Values estimated by a neural network for real and hypothetical materials.

ML-DFT (r2SCAN) predicts that the (11-1) face of Tb2Co2Al (Immm) has a work function of 3.3 eV.
ML-DFT (r2SCAN) predicts that the (310) surface of CaNb4C4 (I4/m) has a work function of 3.5 eV.
ML-DFT (r2SCAN) gives the (11-22) face of LaRh6Sn4 (P-6m2) a work function of 4.1 eV.
ML-DFT (r2SCAN) predicts that the (130) face of AlMn2B6 (Immm) has a work function of 4.7 eV.